Estimates for ideal, clean interfaces

According to surrogate r2SCAN+rVV10, hexagonal TaB2(0001) on a β-Li3Sb(111) substrate (remark: this method failed a lab check: work of separation) has an ideal work of separation (W_sep) of 1.6 J/m2.

According to surrogate r2SCAN+rVV10, tetragonal CoSn2(101) on a tetragonal LaOCl(001) substrate (remark: this method failed a lab check: work of separation) has an ideal work of separation (W_sep) of 0.24 J/m2.